The (110) surface of Fe2TiGa in Fm-3m was studied in ML-BEEF-vdW, on RPBE's structures, where its adsorption energy ΔE_H calculated with the BEEF-vdW functional equals -0.8 eV.